Compound, Symmetry, Case, Method, Remark, Result
Pna21 MgGeN2(100) on P42/mcm AgTaF6(102), -, -, ML-r²SCAN+rVV10 with HSE06 band edges, -, VBM of the film relative to the substrate 0.8 eV
"β-(Al0.625Ga0.375)2O3/β-(In0.125Ga0.875)2O3 heterojunction, strained to β-AlIn0.5Ga0.5O3 (001)", -, -, an ML model of a dielectric-dependent hybrid+SOC, this method failed a lab check, VBM of the first layer relative to the second layer -0.2 eV
FeCo2Ga on BAs(001), -, -, ML-DFT-r2SCAN, -, interfacial energy per unit area (γ_int) 2.0 J m-2
ML MoSSe (S side down) supported on NbSe2, -, -, ML-r²SCAN+rVV10 with HSE06 band edges, this method failed a lab check, n-type Schottky barrier height 1.2 eV
Zr2TiO6, P42/mnm, -, ML-DFT-r2SCAN, -, "average lattice thermal conductivity κL at room temperature without isotope scattering (Boltzmann transport equation, r2SCAN) 5 W/(m·K)"
KMg4P3, P4/mmm, "K/P site exchange, charge: 0", ML-DFT-r2SCAN, -, swap energy ΔE_swap for two nearby atoms 4.4 eV
"NaTa0.5Sb0.5O3/PbHf0.25Ge0.75O3 heterojunction, strained to KTaO3 (001)", -, -, an ML model of a dielectric-dependent hybrid+SOC, this method failed a lab check, CBM of the second layer relative to the first layer -0.6 eV
amorphous Ge24Ga55S21, -, -, ML-r²SCAN+D3, a learned potential made the glass, estimated gap without tail states 1.6 eV
Y3ScO6, R-3, "Y interstitial (Y_i), at the defect's most favorable μ limit", ML-r²SCAN with HSE06 band edges, further charges may be stable, ΔHf (EF = E_VBM + Eg/2) -0.2 eV
ZnCd2O3, R-3m, (10-14) surface plane, ML-DFT-r2SCAN, -, E_surf 0.7 J m-2
"In0.0625Al0.3125Ga0.625N/AlN heterojunction, strained to Al0.3125Ga0.6875N (0001)", -, -, ML-HSE06+SOC, this method failed a lab check, VBM of the first layer relative to the second layer 0.5 eV
TiSb on 3C-SiC(001), -, -, ML-r²SCAN with HSE06 band edges, this method failed a lab check, n-type Schottky barrier height 0.2 eV